Rough figures, taken from calculations and perturbed at random

Formula	Case	Theory	Activation energy for migration (in all three dimensions) [eV]
SiC	interstitial Cu atoms with charge +1, 4H	approximate r2SCAN	1.9